Surrogate-model predictions

Compound, Symmetry, Case, Method, Result
MgO, Fm-3m, La on Mg's site next to interstitial F, ML-HSE06 hybrid DFT, binding energy (positive if they attract) (La_Mg(+1) + F_i(+1) → La_Mg–F_i(+2)) -0.07 eV
quartz (SiO2), No. 154, Be atom occupying a Si lattice site complexed with an Al atom occupying a Si lattice site (Be_Si–Al_Si), estimated HSE06 hybrid DFT, binding energy (positive if they attract) (between neutral defects) 1.42 eV
rutile SnO2, P42/mnm, C on O's site next to N on O's site, ML-predicted HSE06 hybrid DFT, binding energy (positive if they attract) (between neutral defects) 2.71 eV
corundum (Al2O3), -, I atom occupying an O lattice site complexed with a C atom occupying an Al lattice site (I_O–C_Al), estimated HSE06 hybrid DFT, binding energy (positive if they attract) (C_Al(-1) + I_O(+1) → C_Al–I_O(0)) 2.44 eV
rutile TiO2, -, Re atom occupying a Ti lattice site complexed with a Ga atom occupying a Ti lattice site (Re_Ti–Ga_Ti), ML-estimated HSE06 hybrid DFT, binding energy (positive if they attract) (Ga_Ti(-1) + Re_Ti(+1) → Ga_Ti–Re_Ti(0)) 0.17 eV
c-Si, -, substitutional C atom complexed with a substitutional Ag atom (C_Si–Ag_Si), ML-HSE06 hybrid DFT, binding energy (positive if they attract) (Fermi level at the conduction band's bottom) 0.89 eV
wurtzite BeO, P63mc, N on O's site next to Si on Be's site, surrogate HSE06 hybrid DFT, binding energy (positive if they attract) (between neutral defects) 4.9 eV
C, No. 227, Ni interstitial defect complexed with a substitutional Sn atom (Ni_i–Sn_C), ML-HSE06 hybrid DFT, binding energy (positive if they attract) (Sn_C(0) + Ni_i(-1) → Sn_C–Ni_i(-1)) 1.01 eV
ZB GaAs, -, Zn atom occupying a Ga lattice site complexed with an Y atom occupying a Ga lattice site (Zn_Ga–Y_Ga), ML-estimated HSE06 hybrid DFT, binding energy (positive if they attract) (Y_Ga(0) + Zn_Ga(-1) → Y_Ga–Zn_Ga(-1)) 0.03 eV
2H-WSe2, P63/mmc, P on W's site next to interstitial C, surrogate HSE06 hybrid DFT, binding energy (positive if they attract) (Fermi level at the valence band's top) 1.55 eV
diamond-cubic Ge, -, O interstitial defect complexed with a N interstitial defect (O_i–N_i), estimated HSE06 hybrid DFT, binding energy (positive if they attract) (N_i(+1) + O_i(0) → N_i–O_i(+1)) 1.35 eV
quartz-type GeO2, -, O self-interstitial complexed with a Ti atom occupying a Ge lattice site (O_i–Ti_Ge), estimated HSE06 hybrid DFT, binding energy (positive if they attract) (Ti_Ge(0) + O_i(0) → Ti_Ge–O_i(0)) 0.42 eV
B4 ZnO, -, Cr interstitial defect complexed with a P atom occupying a Zn lattice site (Cr_i–P_Zn), ML-HSE06 hybrid DFT, binding energy (positive if they attract) (between neutral defects) 1.05 eV
beta-Si3N4, P63/m, O on N's site next to interstitial Mn, surrogate HSE06 hybrid DFT, binding energy (positive if they attract) (Fermi level at the valence band's top) -1.9 eV
CuAu-I ordered GaInAs2, -, "Sb atom occupying a Ga lattice site complexed with an Al atom occupying an In lattice site (Sb_Ga–Al_In), ordered alloy phase", ML-HSE06 hybrid DFT, binding energy (positive if they attract) (Fermi level at the conduction band's bottom) -0.03 eV
zinc-blende ZnTe, -, F interstitial defect complexed with a Hf atom occupying a Zn lattice site (F_i–Hf_Zn), surrogate HSE06 hybrid DFT, binding energy (positive if they attract) (Hf_Zn(0) + F_i(-1) → Hf_Zn–F_i(-1)) 0.29 eV